monoclinic lanthanum(III) tungstate in C2/m, #12 was studied in ML-r2SCAN+U, where its shear modulus μ equals 26.6 GPa.
Within ML-r²SCAN, hexagonal Ni<sub>12</sub>Co<sub>8</sub>Zr<sub>3</sub>P<sub>6</sub> in P-6, #174 is found to have a shear modulus μ of 95 GPa.
Within ML-r²SCAN, orthorhombic Ga<sub>3</sub>RhBa<sub>2</sub> in Pmm2, #25 is found to have a shear modulus μ of 17.5 GPa.
Within ML-r²SCAN, DyAl2Au4 in P1 is found to have a shear modulus μ of 35.5 GPa.
HfZr2Co in Cmcm was studied in ML-r²SCAN, where its shear modulus μ equals 35.5 GPa.
hexagonal Al<sub>5</sub>CuV<sub>6</sub> in P6<sub>3</sub>/mmc, #194 was studied in ML-r²SCAN, where its shear modulus μ equals 86 GPa.
Within ML-r²SCAN, KSrSb in F-43m is found to have a shear modulus μ of 10.0 GPa.
Within ML-r2SCAN+rVV10, monoclinic Hf<sub>3</sub>Lu<sub>10</sub>Te<sub>18</sub>H<sub>2</sub>Se<sub>2</sub> in C2, #5 is found to have a shear modulus μ of 22.6 GPa.